Estimates, from a fitted model

For each compound: ML-estimated volume modulus [GPa]; ML-estimated Debye temperature θ_D [K]; ML-estimated average atomic volume [Å³]; ML-estimated melting temperature T_m [K]
YGeRh (Cmcm): 121 339 18.63 1916
Mo5GeB2: 272 484 12.71 2367
CaNi4Sb12 (calcium nickel antimonide): 82 263 23.0 1058
Ba3MoNb0.95Sb0.05O8.5: 68 324 15.35 1720
Al9Mo11W2: 212 454 14.93 2057
Cs2Pr4O7 (cesium praseodymium oxide): 76 269 19.10 1885
Co(BrO3)2: 23.9 246 14.70 583
CsFe2Br5 (cesium iron bromide): 15.0 135 30.5 805
FeSe0.53Te0.47: 33.8 193 20.3 1218
NaCd2Sn2F13 (sodium cadmium tin fluoride): 35.4 270 14.65 968
Yb2Se5S13: 15.5 169 25.5 615
NaI3 (sodium iodide) (Pnma): 8.5 103 41.0 479
TiSe0.2S0.8Te: 36.6 224 23.3 1332
Ba0.42Sn4.6Ni4Sb7.4: 81 268 23.1 1020
ZrRu0.97Rh0.03P (zirconium ruthenium rhodium phosphide): 201 370 15.11 2242
Nb3IBr6: 23.8 166 27.3 1021
Rh5Si3 (rhodium silicide): 222 378 13.13 1802
scandium tantalate: 195 510 11.54 2316
LiMnZnSnSb3: 41.7 220 24.9 832
Rb3Bi2As2H3F22: 21.7 209 14.79 566
Dy1.57Bi0.43Ir2O7 (dysprosium bismuth iridium oxide): 194 356 12.26 1822
Mg0.7Co0.3TiCl6 (magnesium cobalt titanium chloride): 17.1 230 24.0 612
As2Be3: 83 495 14.31 1766
VRuP (vanadium ruthenium phosphide) (P-62m): 219 458 12.98 1875
Er0.15Tm0.85Sb (erbium thulium antimonide): 65 234 28.3 2287
Ti(WO4)2: 79 336 16.56 1591
Tl13As2 (thallium arsenide): 29.1 82.2 28.8 503
RbV(ZrO3)2: 123 454 13.67 2144
Ni3TeS6: 69 338 17.33 1031
Ta2AsC: 258 416 13.91 2714
Ba2CrRuO6 (barium chromium ruthenium oxide): 131 407 13.17 1897
Ne0.75Zr0.25: 10.3 164 18.42 207